Estimates for ideal, clean interfaces

ML-r2SCAN+rVV10 predicts that the CsCl-type NdZn (100)/cubic Cu3NbSe4 (100) interface (remark: this method failed a lab check: work of separation) has a work of separation of 1.97 J/m².

ML-r2SCAN+rVV10 predicts that the orthorhombic LaRh (010)/β′-TaRu (101) interface has a work of separation of 2.91 J/m².

ML-r2SCAN+rVV10 predicts that R-3m Sr2NBr(10-14) on R-3m RbLuS2(10-14) has a work of separation of 1.2 J/m².

ML-r2SCAN+rVV10 gives Im-3m Mo(111) on Pm-3m TiRe(100) a work of separation of 5.82 J/m².

ML-r2SCAN+rVV10 gives the cubic BaMoO3 (100)/orthorhombic Sb2S3 (100) interface (remark: this method failed a lab check: work of separation) a work of separation of 0.85 J/m².

ML-r2SCAN+rVV10 gives the monoclinic Ni3Sn4 (001)/orthorhombic Pd2B (101) interface a work of separation of 2.43 J/m².

ML-r2SCAN+rVV10 gives the tetragonal Y2BiO2 (101)/hexagonal Zr5Si3 (0001) interface a work of separation of 2.31 J/m².

ML-r2SCAN+rVV10 gives the orthorhombic IrGe (101)/orthorhombic CuTe (001) interface a work of separation of 0.75 J/m².

ML-r2SCAN+rVV10 gives the tetragonal Co2B (101)/wurtz-stannite Cu2HgSiS4 (010) interface (remark: this method failed a lab check: work of separation) a work of separation of 1.58 J/m².

ML-r2SCAN+rVV10 gives the tetragonal NbP (001)/hexagonal Pd2Si (10-10) interface a work of separation of 4.36 J/m².

ML-r2SCAN+rVV10 predicts that the orthorhombic ScGe2 (021)/hexagonal Zr (10-11) interface has a work of separation of 3.29 J/m².

ML-r2SCAN+rVV10 predicts that the tetragonal CoSn2 (101)/rhombohedral Bi (01-12) interface has a work of separation of 0.87 J/m².

ML-r2SCAN+rVV10 gives Fm-3m PtIn2(110) on I4/mmm Dy2O2Te(102) (remark: this method failed a lab check: work of separation) a work of separation of 0.83 J/m².

ML-r2SCAN+rVV10 predicts that the rutile IrO2 (110)/rock-salt InTe (111) interface has a work of separation of 2.09 J/m².

ML-r2SCAN+rVV10 gives the fcc Ni (111)/L12 NbIr3 (110) interface a work of separation of 4.5 J/m².

ML-r2SCAN+rVV10 gives P63/mcm Zr5Al3C(10-10) on P4/nmm LaOBr(001) (remark: this method failed a lab check: work of separation) a work of separation of 0.44 J/m².

ML-r2SCAN+rVV10 predicts that Fm-3m Ag(111) on F-43m CuI(111)B (remark: this method failed a lab check: work of separation) has a work of separation of 0.57 J/m².

ML-r2SCAN+rVV10 gives the hexagonal NiAs (10-10)/cubic NbRuSb (110) interface (remark: this method failed a lab check: work of separation) a work of separation of 2.15 J/m².

ML-r2SCAN+rVV10 gives the cubic TiRu (110)/MAX-phase Ti2GaN (0001) interface a work of separation of 4.97 J/m².

ML-r2SCAN+rVV10 gives the LiCl (110)/Rh (111) interface (remark: this method failed a lab check: a work of adhesion's change between two substrates) a work of separation of 0.66 J/m².

ML-r2SCAN+rVV10 gives the cubic BaF2 (111)/rhombohedral KPrO2 (0001) interface a work of separation of 0.23 J/m².

ML-r2SCAN+rVV10 predicts that Fm-3m MgS(100) on I41/a CaWO4(001) has a work of separation of 1.1 J/m².

ML-r2SCAN+rVV10 predicts that F-43m CdS(110) on Fm-3m Rb2O(111) has a work of separation of 0.39 J/m².

ML-r2SCAN+rVV10 predicts that the monoclinic Ni3Sn4 (100)/cubic YSe (100) interface has a work of separation of 1.92 J/m².